Predictions of a model fitted to DFT for materials that may not exist (not simulated directly).

Ti2CCl2 contact to monolayer MoTe2 / ML-r2SCAN+rVV10 / unrelaxed work of separation 0.27 J/m²
Ta2Se contact to monolayer GaSe / ML-r2SCAN+rVV10 / unrelaxed work of separation 0.28 J/m²